Crystal, Symmetry, System, Theory, Remark, Result
BaCuO₇P₂, "P-1, no. 2", "(-1 1 1)-oriented surface, from the bulk band edges", ML-HSE, -, ionization energy 7.89 eV
CsCuPTe2Se, P21/c, "neutral Se vacancy, Se-rich", ML-r²SCAN, -, defect formation energy 1.50 eV
crystalline NbW on an amorphous zirconia substrate, -, -, ML-r²SCAN, a learned potential made the glass, unrelaxed work of separation 3.30 J/m²
Mn7Si4Ni8AgGe4, P1, -, ML-r²SCAN, -, shear modulus 62 GPa
L12 CuAu₃ (100) on tetragonal AlInAs₂ (112) [zincblende (110)], -, -, ML-r2SCAN+rVV10, this method failed a lab check, work of separation 1.68 J/m²
BaGeO₂, "P4/mnc, no. 128", -, ML-DD-RSH-CAM with spin-orbit coupling, -, predicted band gap 2.28 eV
L12 NbRh₃ (100) on rock-salt potassium fluoride (100), -, -, ML-r2SCAN+rVV10 with HSE06 band edges, this method failed a lab check, electron barrier 1.43 eV
Ge₉Hf₂PdSr₃, "P-6m2, no. 187", -, ML-r²SCAN, -, shear modulus 40.6 GPa
IrScY₃, "I4mm, no. 107", -, ML-r²SCAN, -, plasma frequency 2.14 eV
magnesium orthosilicate (100) with a CuAu (101) overlayer, -, -, ML-r2SCAN+rVV10, this method failed a lab check, work of separation 0.88 J/m²
amorphous Ga₂₉.₂Ta₇.₇O₆₃.₁, -, -, ML-r2SCAN with HSE06's shift, a learned potential made the glass; this method failed a lab check, predicted Tauc gap 4.38 eV
I₃Tc, "Pmmn, no. 59", -, ML-r2SCAN+rVV10, -, mean electron mass 2.51 m_e
CrCuNi₂, "P4/mmm, no. 123", -, ML-r²SCAN, -, plasma frequency 4.08 eV
CGa₃IrNb₃O, "P4/mmm, no. 123", -, ML-r²SCAN, -, plasma frequency 3.94 eV
amorphous Si39Zn24Ga20W17 oxide, -, -, ML-r²SCAN, a learned potential made the glass, static dielectric constant 7.26
Ibam SiS2(010) on Fd-3m Ge(111), -, -, ML-r2SCAN+rVV10 with HSE06 band edges, -, valence offset (film less substrate) -2.48 eV
amorphous Ge63As7Te21Se9, -, -, ML-r²SCAN, a learned potential made the glass, static dielectric constant 25.5
BO₇PZn₃, "Pna2₁, no. 33", chlorine-for-oxygen substitution (ClO), ML-HSE, further charges may be stable, transition level above valence band (+1/0) 4.85 eV
CuInGeSe4, I-4, Co on In's site, ML-r2SCAN+rVV10 with HSE06 band edges, further charges may be stable, transition level above valence band (0/-1) 0.54 eV
SbZr₈, "Cmcm, no. 63", -, ML-r²SCAN, -, bulk modulus 100 GPa
CoIr₂S₅, "Pmma, no. 51", (1 0 2)-oriented surface, ML-r2SCAN+rVV10, -, work function 5.50 eV
amorphous Al₂₈.₂Ba₈.₆Hf₄.₁O₅₉.₁, -, -, ML-r2SCAN with HSE06's shift, a learned potential made the glass; this method failed a lab check, predicted Tauc gap 5.68 eV
norsethite BaC₂MgO₆, "R-3m, no. 166", "neutral vacancy on the oxygen sublattice (VO), oxygen chemical potential at its upper limit", ML-r²SCAN, -, defect formation energy 4.65 eV
NH4Cl, P4/nmm, -, ML-HSE, -, predicted band gap 6.57 eV
Co₄In, "R-3m, no. 166", -, ML-r2SCAN+rVV10, -, bulk modulus 160 GPa
lanthanum oxyorthosilicate (100) with a titanium aluminide (101) overlayer, -, -, ML-r2SCAN+rVV10 with HSE06 band edges, -, electron barrier 1.84 eV
amorphous Ho0.7Lu0.3O1.5 on 4H-SiC, -, -, ML-r2SCAN with hybrid band edges, a learned potential made the glass; this method failed a lab check; 4f levels left out, electron barrier -0.15 eV
amorphous Y₃₄.₅Ga₃.₂Te₂O₆₀.₄, -, -, ML-r2SCAN+rVV10, a learned potential made the glass, Young's modulus 108 GPa
In₂NiS₄, "C2/m, no. 12", "In_Ni + Ni_In antisite pair, charge: 0", ML-r²SCAN, -, energy to exchange two nearby atoms 0.56 eV
zirconium silicate (100) with a titanium nitride (001) overlayer, -, -, ML-r2SCAN+rVV10, this method failed a lab check, work of separation 0.81 J/m²
MoRh2Pt6, P42/mnm, -, ML-r²SCAN, -, plasma frequency 4.68 eV
cobalt arsenide on an InAlAs₂ (001) substrate, -, -, ML-r2SCAN with HSE06 band edges, this method failed a lab check, electron barrier 0.65 eV